Neural-network predictions for known or invented materials (not simulated directly):

Calculations on Rb2Mg4SnWO9 (P-1, #2) with ML-r²SCAN+rVV10 yield a predicted band gap of 2.3 eV.

With ML-r²SCAN+rVV10, we obtain for RhS2O6F2 (P-1, #2) a hole mass of 8 m_e.

Calculations on an oxygen interstitial (O_{i}) in CaY12Be2Ge9O39 (P63, #173) with ML-HSE06 (remark: further charges may be stable) yield a transition level above valence band (0/-1) of 2.5 eV.

With ML-DD-RSH-CAM, we obtain for Zn on As's site in Mg2ZnAs2 (P3m1) (remark: further charges may be stable) a transition level above valence band (+1/0) of 0.7 eV.

With an ML model of an optimally tuned hybrid with spin-orbit coupling, we obtain for Ca3TeSe2 (Immm) a predicted band gap of 3.0 eV.

With ML-r²SCAN+rVV10 with HSE06 band edges, we obtain for Au(111) on a SrO-terminated SrTiO3(001) substrate an electron barrier of 2.3 eV.

Calculations on cubic Li3Sb(110) contacted by cubic VN(100) with ML-r²SCAN+rVV10 with HSE06 band edges (remark: this method failed a lab check) yield an electron barrier of 0.7 eV.

With ML-r²SCAN, we obtain for a single aluminum impurity atom in body-centered cubic W a heat of solution from its element of 0.0 eV.

Calculations on a phosphorus vacancy defect (v_{P}) in PtSi3P2 (P1, #1) (growth conditions most conducive to defect formation) with ML-r²SCAN with HSE06 band edges (remark: further charges may be stable) yield a formation energy with Fermi level in mid gap of 2.6 eV.

With ML-r²SCAN, we obtain for the a-SiO2/a-HfO2 heterostructure with a ternary oxide interlayer of 75 cation% Al and 25 cation% Po (remark: a learned potential made the glass; this method failed a lab check; the HfO2 is largely crystalline) a threshold shift of -0.40 V.

With ML-r²SCAN+rVV10, we obtain for a (015)-oriented surface of barium yttrium copper silicide BaYCu4Si4 (Immm, #71) a surface energy of 1.3 J/m².

Calculations on hexagonal AlN(10-10) contacted by orthorhombic Co2Si(100) with ML-r²SCAN+rVV10 with HSE06 band edges (remark: this method failed a lab check) yield an electron barrier of 3.0 eV.

Calculations on IrSn2 on a ZnS(001) substrate with ML-r²SCAN yield an interface energy of 1.1 J/m².

With ML-r²SCAN+rVV10, we obtain for a (111)-oriented surface of LaPt2 intermetallic (Fd-3m, #227) a surface energy of 1.6 J/m².

With ML-r²SCAN, we obtain for the potassium palladium oxide K2PdO2 (Immm, #71) a static permittivity of 8.

With ML-r²SCAN with hybrid band edges, we obtain for the GaN–Ta0.7La0.3O2.2 interface (remark: a learned potential made the glass; this method failed a lab check) an electron barrier of 1.6 eV.

Calculations on V2Te2O7F2 (P-1) with ML-r²SCAN+U yield a predicted band gap of 2.0 eV.

Calculations on SbMnIn4 (P4/mmm) with ML-r²SCAN yield a predicted band gap of 0.0 eV.

With ML-r²SCAN+D3, we obtain for glassy Ga18As25Se57 (at.%) (remark: a learned potential made the glass) a predicted gap without tail states of 1.6 eV.

With ML-r²SCAN, we obtain for Mn14Cd9Se22S (P-1) a mean lattice thermal conductivity with one isotope of each element at 300 K by the Boltzmann equation in r2SCAN of 2.1 W/(m K).

With ML-r²SCAN, quasi-harmonic to first order, we obtain for ScSnTaO6 (Cmmm) a mean linear thermal expansion at 300 K by r2SCAN of 4 10⁻⁶/K.

Calculations on Ti2TlZnMoPt3 (P4/mmm, #123) with ML-r²SCAN yield a predicted band gap of 0.0 eV.

With ML-r²SCAN, we obtain for crystalline VC deposited on Al2O3 (remark: a learned potential made the glass) a unrelaxed work of separation of 0.8 J/m².

Calculations on fluorite CaF2(111) contacted by cubic MgPd(100) with ML-r²SCAN+rVV10 with HSE06 band edges (remark: this method failed a lab check) yield an electron barrier of 2.8 eV.

Calculations on the (20-3) surface of Y2Fe2Si2C (C2/m) with ML-r²SCAN yield a surface energy of 1.8 J/m².

With ML-PBEsol, we obtain for Ba2SrAg3 (P4/mmm) a predicted band gap of 0.0 eV.

Calculations on Ni and Ge on each other's sites in Ni5SnGe (P4/mmm) (charge: 0) with ML-r²SCAN yield an energy to exchange two nearby atoms of 1.7 eV.

With ML-r²SCAN, we obtain for a (11-20)-oriented surface of mercury tin fluoride HgSnF6 (R-3, #148) an ionization potential of 9.7 eV.

Calculations on europium substituting for zinc (Eu_{Zn}) in SrLa2Gd3ZnSi3S14 (P1, #1) (growth conditions most conducive to defect formation) with ML-r²SCAN with HSE06 band edges (remark: further charges may be stable) yield a formation energy with Fermi level in mid gap of 0.9 eV.

Calculations on the barium titanium sulfide Ba2Ti3S8 (C2/m, #12) (300 K) with ML-r²SCAN+rVV10 yield an isotopically pure lattice thermal conductivity of 1.4 W/(m K).

With ML-HSE06 + spin-orbit coupling, we obtain for In0.3125Al0.3125Ga0.375As0.3125Sb0.6875/In0.25Al0.6875Ga0.0625As on AlSb(001) (remark: this method failed a lab check) a hole barrier from the first layer into the second of 0.4 eV.

Calculations on a (101)-oriented surface of vanadium gold boride V2AuB2 (Pc, #7) with ML-r²SCAN yield a work function of 4.6 eV.